Approximate values: calculated results with some random noise added.

Note on Ti_Mo-O_S in molybdenite (molybdenum disulfide) (P6_3/mmc, No. 194): (2−/−) level relative to the valence band maximum with approximate HSE is 0.67 eV.
We consider V_O-As_Si in α-quartz silica, for which the approximate HSE (−/0) level relative to the valence band maximum is 5.3 eV.
The short answer is that the approximate r²SCAN (0/+) level relative to the valence band maximum for Ge_Si-B_C in 4H-silicon carbide (P6_3mc, No. 186) is about 0.27 eV.
For a system consisting of C_Si-C_Si in 3C-silicon carbide (F-43m, No. 216), the approximate r²SCAN (+/2+) level relative to the valence band maximum is about -0.34 eV.
The (0/+) level relative to the valence band maximum that approximate PBE0 assigns to V_O-Hf_Ga in monoclinic gallium oxide (remark: at or just beyond a band edge in HSE06) is about 4.8 eV.
Within approximate PBE0, the (+/2+) level relative to the valence band maximum for Hf_Y-Hf_Y in bixbyite yttrium oxide comes to about 5.58 eV.
The (2−/−) level relative to the valence band maximum obtained with approximate r²SCAN for Mg_Ga-Li_Ga in gallium nitride is about 0.60 eV.
For a system consisting of B_N-B_N in h-boron nitride (P6_3/mmc, No. 194), the approximate PBE0 (0/+) level relative to the valence band maximum is 1.4 eV.
Checked the approximate HSE (+/3+) level relative to the valence band maximum for Ga_i-In_Ga in gallium nitride and got 2.0 eV.
Note that the approximate HSE (+/5+) level relative to the valence band maximum for Ge_Ga-C_O in beta-gallium oxide (remark: C_O–Ge_Ga(+5) may not be converged; the host may rearrange around C_O–Ge_Ga(+5)) is about 1.73 eV.
With the approximate PBE0 functional, the (2−/0) level relative to the valence band maximum for Al on Si's site next to interstitial Li in alpha-quartz SiO2 (P3221) (remark: some electrons of Al_Si–Li_i(-2) may be the host's own) works out to 7.9 eV.
